Estimates from a network trained on simulations for materials that may not exist (not first-principles results)

Calculations on a platinum-on-cadmium antisite (PtCd) in CdPtF6 (space group R-3) with ML-DD-RSH-CAM (remark: further charges may be stable) yield a transition level ε(+/0) measured down from the CBM of 3.01 eV.

With ML-DFT-r2SCAN, we obtain for Mn20Al3B6 (space group Fm-3m) a vibrational Helmholtz energy A_vib at 50 K of 52.1 meV per atom.

Calculations on Y4Si2C (space group Cmce) with ML-DFT-r2SCAN yield a CIE 1976 lightness of 72.8.

With ML-DFT-r2SCAN, we obtain for Sc2CrGa2 (space group C2/m) a ρ × λ (worst axis) of 64 ×10⁻¹⁶ Ω m².

Calculations on V3PtGa4 (space group R3) with ML-DFT-r2SCAN yield a real part of the dielectric constant at a wavelength of 633 nm of 8.0.

With ML-r2SCAN+U shifted to the HSE06 gap, we obtain for Mn5Al2ZnO11 (space group C2/m) a refractive-index anisotropy at 589 nm of 0.30.

Calculations on CaCoSn2 (space group Cmcm) with ML-DFT-r2SCAN yield an imaginary part of the interband dielectric function at 0.75 eV of 24.9.

With ML-r2SCAN+U shifted to the HSE06 gap, we obtain for LaCrMoO6 (space group P-31c) an optical birefringence (λ → ∞) of 0.104.